Estimates for ideal, clean interfaces

Compound; Functional; Work of separation [J/m²]
tetragonal K2PtCl4(001) with an orthorhombic Ag2BaSnS4(001) overlayer; estimated r2SCAN+rVV10; 0.23